Machine-learning estimates, not calculations

Within ML-estimated r2SCAN, Mn(i) in the +1 charge state in Sc2O3 in Ia-3 (bixbyite) is found to have a rate-limiting migration barrier of 0.98 eV.